ML-r²SCAN+rVV10 with HSE06 band edges predicts that single-layer ZrS3 supported on Pd(111) (remark: this method failed a lab check) has an electron injection barrier of 0.4 eV.
ML-DFT (r2SCAN) gives the (1-30) surface of Sn15CH64 in P1 (from the bulk band edges) an ionization potential (IP) of 7.2 eV.